amorphous Ti77Ta15Al8 oxide
functional: ML-r2SCAN with HSE06's shift
remark: a learned potential made the glass; this method failed a lab check
predicted Eg (Tauc): 4.1 eV

monoclinic Ba3As14(010) covered by orthorhombic LaInO3(001), fit 2
functional: ML-r2SCAN+rVV10 with HSE06 band edges
Ev(LaInO3) - Ev(Ba3As14): -2.0 eV

amorphous (Y2O3)0.351(SiO2)0.311(TiO2)0.216(HfO2)0.122
functional: ML-r2SCAN+rVV10
remark: a learned potential made the glass
energy of formation: -3.6 eV/atom

Y (yttrium) (space group P6_3/mmc, No. 194), dilute solid solution of gallium
functional: ML-r2SCAN
solution energy relative to the elemental solute: -1.0 eV

cubic LaTe(100) on top of hexagonal GdInO3(10-10)
functional: ML-r2SCAN+rVV10 with HSE06 band edges
remark: this method failed a lab check; 4f levels left out
φBn: 0.0 eV

Sm2Ti4O9 (space group C2/c, No. 15)
functional: ML-r2SCAN+U
E_f: -3.4 eV/atom

CrV2S4 (space group C2/m), Cr and V on each other's sites, charge: 0
functional: ML-r2SCAN
defect formation energy E_form of a closely spaced antisite pair: 0.3 eV

YGa3O6 (space group Ia-3, No. 206)
functional: ML-r2SCAN
remark: without LO-TO splitting
highest optical phonon frequency at Γ: 709 1/cm

crystalline WC/amorphous SiO2
functional: ML-r2SCAN
remark: a learned potential made the glass; this method failed a lab check
effective metal work function: 4.2 eV

amorphous Si37Te48S15
functional: an ML model of a learned potential
density (d): 3.6 g/cm3

BaCuP3(001) (space group P4/mmm, No. 123)
functional: ML-r2SCAN
surface energy: 0.5 J m⁻²

BiAl2S4 (space group P4/nnc, No. 126), neutral vacancy on the sulfur sublattice (VS), sulfur chemical potential at its upper limit
functional: ML-r2SCAN+rVV10
ΔEf: 3.7 eV

Li2SbPSe4 (space group P1, No. 1)
functional: ML-r2SCAN+rVV10
remark: without LO-TO splitting
highest optical phonon frequency at Γ: 406 1/cm

TiNi6Al (space group P4/mmm, No. 123)
functional: ML-r2SCAN
ρ(300 K): 18 μΩ cm

P63/mmc Dy(10-10) on Fm-3m LiCl(100)
functional: ML-r2SCAN+rVV10 with HSE06 band edges
remark: this method failed a lab check; 4f levels left out
φBn: 2.5 eV

amorphous (SiO2)0.614(TiO2)0.18(SrO)0.148(B2O3)0.058
functional: ML-r2SCAN+rVV10
remark: a learned potential made the glass
mass per unit volume: 2.8 g/cm3